Formula, Symmetry, Method, Bulk modulus [GPa]
Cu₃Si₃Ni₂Pt₄, "I4/mmm, No. 139", ML-r2SCAN meta-GGA, 208